Learned estimates of DFT results for known or invented materials.

melt-quenched amorphous Al$_{0.62}$Si$_{0.3}$Y$_{0.08}$O$_{1.65}$; an ML model of a learned potential; mass density (ρ) 2.89 g/cm³
melt-quenched amorphous Te$_{0.52}$Se$_{0.19}$As$_{0.15}$Sb$_{0.14}$; an ML model of a learned potential; mass density (ρ) 5.49 g/cm³
amorphous As37Se31Te32; an ML model of a learned potential; mass density (ρ) 4.84 g/cm³
melt-quenched amorphous Y$_{0.46}$Si$_{0.36}$Ta$_{0.18}$O$_{1.86}$; an ML model of a learned potential; mass density (ρ) 4.82 g/cm³
amorphous Si40Sr34Mg26 oxynitride with 23% N; an ML model of a learned potential; mass density (ρ) 3.50 g/cm³
amorphous Sr47Ti31Si22 oxide; an ML model of a learned potential; mass density (ρ) 3.98 g/cm³
melt-quenched amorphous Se$_{0.53}$As$_{0.18}$Ge$_{0.17}$Te$_{0.12}$; an ML model of a learned potential; mass density (ρ) 4.29 g/cm³
amorphous Ge33As19Si13Se35; an ML model of a learned potential; mass density (ρ) 4.30 g/cm³
melt-quenched amorphous Se$_{0.73}$As$_{0.17}$Si$_{0.1}$; an ML model of a learned potential; mass density (ρ) 3.84 g/cm³
melt-quenched amorphous Si$_{0.76}$Y$_{0.22}$Ti$_{0.02}$O$_{1.89}$; an ML model of a learned potential; mass density (ρ) 2.81 g/cm³
melt-quenched amorphous Ge$_{0.42}$Se$_{0.32}$Te$_{0.26}$; an ML model of a learned potential; mass density (ρ) 4.87 g/cm³
amorphous Si52Al28Sr14Y6 oxide; an ML model of a learned potential; mass density (ρ) 2.89 g/cm³
amorphous Al55Sr28Si17 oxide; an ML model of a learned potential; mass density (ρ) 3.26 g/cm³
melt-quenched amorphous Y$_{0.44}$La$_{0.4}$Si$_{0.16}$O$_{1.58}$; an ML model of a learned potential; mass density (ρ) 5.22 g/cm³
melt-quenched amorphous Al$_{0.63}$Si$_{0.26}$Y$_{0.11}$O$_{1.63}$; an ML model of a learned potential; mass density (ρ) 3.01 g/cm³
melt-quenched amorphous Te$_{0.55}$Ge$_{0.38}$Se$_{0.07}$; an ML model of a learned potential; mass density (ρ) 5.28 g/cm³
melt-quenched amorphous Si$_{0.37}$La$_{0.36}$Al$_{0.27}$O$_{1.69}$; an ML model of a learned potential; mass density (ρ) 4.09 g/cm³
melt-quenched amorphous tantalum yttrium silicon oxynitride (Ta$_{0.47}$Y$_{0.36}$Si$_{0.17}$O$_{1.027}$N$_{0.685}$); an ML model of a learned potential; mass density (ρ) 6.09 g/cm³
amorphous Ge35Ga11Te54; an ML model of a learned potential; mass density (ρ) 5.32 g/cm³
melt-quenched amorphous silicon lanthanum tantalum oxynitride (Si$_{0.47}$La$_{0.37}$Ta$_{0.16}$O$_{1.069}$N$_{0.551}$); an ML model of a learned potential; mass density (ρ) 5.29 g/cm³
melt-quenched amorphous Sc$_{0.78}$Ca$_{0.22}$O$_{1.39}$; an ML model of a learned potential; mass density (ρ) 3.76 g/cm³
melt-quenched amorphous SiTiO$_{x}$ (Si:Ti = 78:22); an ML model of a learned potential; mass density (ρ) 2.39 g/cm³
melt-quenched amorphous Te$_{0.4}$Se$_{0.36}$Sb$_{0.17}$Si$_{0.07}$; an ML model of a learned potential; mass density (ρ) 5.07 g/cm³
amorphous Ta57Si37Ti6 oxide; an ML model of a learned potential; mass density (ρ) 4.87 g/cm³